# Estimates from a network trained on simulations for known or invented materials

Crystal	Symmetry	Functional	Remark	Result
MoB2O6	Pmn21	ML-r²SCAN+U	without LO-TO splitting	maximum zone-center phonon frequency (no LO-TO splitting) 1503 1/cm
VZr on amorphous ZrO2	-	ML-DFT-r2SCAN	a learned potential made the glass	ideal work of separation with unrelaxed surfaces 4.23 J m⁻²